Estimates for ideal, clean interfaces

Formula & Theory & Work of separation [J/m²] \\
\hline
Pt$_{2}$Ge(10$\bar{1}$1) (P$\bar{6}$2m)/WB(001) (I4$_{1}$/amd) interface & ML-r2SCAN+rVV10 & 3.1 \\